Estimates from a network trained on simulations for possibly hypothetical materials (not first-principles results).

Cu9Ga2Ge in P4/mmm / ML-r²SCAN / bare conduction-electron plasma energy Ep 7.87 eV
Mn3Co5N2 in Cm / ML-r²SCAN / bare conduction-electron plasma energy Ep 2.16 eV
AuGa6Al5 in C2/m / ML-r²SCAN / bare conduction-electron plasma energy Ep 7.26 eV
LaW4Ir5 in P4/mmm / ML-r²SCAN / bare conduction-electron plasma energy Ep 5.49 eV
Ba2Pd3Ga4Bi in P-4m2 / ML-r²SCAN / bare conduction-electron plasma energy Ep 3.59 eV
Ca3YSn12 in I41/amd / ML-r²SCAN / bare conduction-electron plasma energy Ep 4.51 eV
Sr2ZrAg3Sb4 in P-4m2 / ML-r²SCAN+rVV10 / bare conduction-electron plasma energy Ep 3.48 eV
YPd2Al in P63/mmc / ML-r²SCAN / bare conduction-electron plasma energy Ep 5.30 eV
Ga5Sb3S in P63/mcm / ML-r²SCAN / bare conduction-electron plasma energy Ep 3.09 eV
HgSn2Te2F2 in P-4m2 / ML-r²SCAN / bare conduction-electron plasma energy Ep 2.11 eV
Ca2TiIrN2 in P42/mnm / ML-r²SCAN / bare conduction-electron plasma energy Ep 3.51 eV
LaTi3N4 in Pm-3m / ML-r²SCAN / bare conduction-electron plasma energy Ep 5.12 eV
LiCa2Ta7AlSi3 in Ibam / ML-r²SCAN / bare conduction-electron plasma energy Ep 2.68 eV
YHf3Mg2Zr2InSe4 in P3m1 / ML-r²SCAN / bare conduction-electron plasma energy Ep 2.45 eV
Hf2Zr4Al6MoAu3 in P-3m1 / ML-r²SCAN / bare conduction-electron plasma energy Ep 2.54 eV
Sc4GaAlN2 in P-6m2 / ML-r²SCAN / bare conduction-electron plasma energy Ep 4.09 eV
In3Pd2Rh2Au in I4/mmm / ML-r²SCAN / bare conduction-electron plasma energy Ep 5.23 eV
Ho5In2P in Pbam / ML-r²SCAN / bare conduction-electron plasma energy Ep 1.95 eV
Sr2La4Mn3Cu3O18 in R-3m / ML-r²SCAN+U / bare conduction-electron plasma energy Ep 1.55 eV
RhRuIn in Pmma / ML-r²SCAN / bare conduction-electron plasma energy Ep 4.26 eV
La4Al4Co2Ni2Ge2Mo3 in Pma2 / ML-r²SCAN / bare conduction-electron plasma energy Ep 1.91 eV
Ti2Co3Ni3 in Pmmm / ML-r²SCAN / bare conduction-electron plasma energy Ep 3.41 eV
BaPd4In6 in P-6m2 / ML-r²SCAN / bare conduction-electron plasma energy Ep 4.83 eV
Y6ZnGe3Pd12Rh in Pm / ML-r²SCAN / bare conduction-electron plasma energy Ep 2.79 eV
Hf2Cu2Al in P42/nmc / ML-r²SCAN / bare conduction-electron plasma energy Ep 2.89 eV
Mn7Ru6 in R-3m / ML-r²SCAN / bare conduction-electron plasma energy Ep 2.19 eV
IrPtGe4 in R-3m / ML-r²SCAN / bare conduction-electron plasma energy Ep 5.32 eV
Zr4Ir3 in C2/m / ML-r²SCAN / bare conduction-electron plasma energy Ep 3.45 eV
Hf2N3Ga3 in Immm / ML-r²SCAN / bare conduction-electron plasma energy Ep 4.79 eV
Ag29Pt8W in Pmm2 / ML-r²SCAN / bare conduction-electron plasma energy Ep 4.59 eV
Mn8Co3NiPd4 in C2/m / ML-r²SCAN / bare conduction-electron plasma energy Ep 3.53 eV
Ir2NbGa in Fm-3m / ML-r²SCAN / bare conduction-electron plasma energy Ep 4.30 eV